Estimated by a model fitted to DFT

According to surrogate HSE06, Al on Si's site next to interstitial Be in silicon has a neutral complex dissociation energy of 1.22 eV. At the estimated HSE06 level, a complex of Be replacing a Hf atom and a Hf vacancy in baddeleyite-type HfO2 shows a fixed-charge binding energy for Be_Hf(-1) + v_Hf(0) → Be_Hf–v_Hf(-1) of 1.45 eV. According to ML-predicted HSE06, the Ca_Zr-Mo_Zr pair in monoclinic ZrO2 (P21/c) has a pair binding energy at total charge -1 of 0.6 eV. According to ML-estimated HSE06, the 1NN complex of the Ga-on-Hf substitution with a single Ba atom replacing Zr in HfZrO4 (Pc) (an ordered alloy) has a pair binding energy at total charge -3 of 0.27 eV. According to ML-HSE06, a nearest-neighbor pair of Y on the Si site and C on the Si site in α-quartz SiO2 has a defect-pair binding energy for C_Si(+1) + Y_Si(+1) → C_Si–Y_Si(+2) of 0.99 eV. At the surrogate HSE06 level, Ca on Ge's site next to Ga on Si's site in zinc-blende SiGe (F-43m) (an ordered alloy) shows a pair binding energy at total charge +1 of 0.83 eV. At the ML-HSE06 level, an interstitial Cl atom directly beside a single Fe atom replacing Ga in wurtzite GaN shows a pair binding energy at total charge 0 of 1.02 eV. At the surrogate HSE06 level, Ga occupying one Hf site and Al at a site normally held by Hf side by side in zircon-type HfSiO4 shows a binding energy (positive if they attract) (Fermi level at mid-gap) of -0.17 eV. According to ML-predicted HSE06, O on C's site next to Pt on Si's site in 4H-SiC has a binding energy (positive if they attract) (O_C(+2) + Pt_Si(-1) → O_C–Pt_Si(+1)) of 2.25 eV. According to ML-estimated HSE06, the H_i defect immediately neighbouring one C atom in an interstitial position in bulk 2H-WSe2 has a binding energy evaluated at mid-gap of 0.96 eV. According to estimated HSE06, Mo at a Zr site beside F substituting for O in zircon-type ZrSiO4 has a binding energy (positive if they attract) (between neutral defects) of 1.33 eV. At the ML-estimated HSE06 level, an interstitial N atom immediately neighbouring Li occupying one Al site in rhombohedral LaAlO3 (R-3c) shows a binding energy of the +2 complex of 1.93 eV.